Estimates, from a fitted model

For each compound: ML-estimated band-gap energy [eV]; ML-estimated formation enthalpy [eV per atom]
Mg5In4Te4S7: 2.49, -1.1
K3GaB4O9: 4.73, -2.5
Cd0.9Ca0.1F2: 6.91, -2.6
AlP0.49Sb0.51: 1.84, -0.49
BrCl3Cs2Cu: 1.94, -1.6
Ba0.74Sr0.26Si2: 1.24, -0.46
K9Er3V2Ge3S20: 2.04, -1.4
Ca0.2Ba0.8SO4: 8.01, -2.5
Ga1.71Cu0.29Se2.85 (gallium copper selenide): 1.84, -0.72
Tl2GeSe3: 1.40, -0.38
Cs2HfSe3 (cesium hafnium selenide): 2.11, -1.6
Cs2LiDy0.7Sc0.3Cl6: 6.67, -2.5
Ba4Ga4SiSe12: 2.63, -1.4
BaAu(ClO3)5: 3.13, -0.41
PtI2 (platinum diiodide): 1.66, -0.16
BaCl0.5F1.5: 8.39, -3.9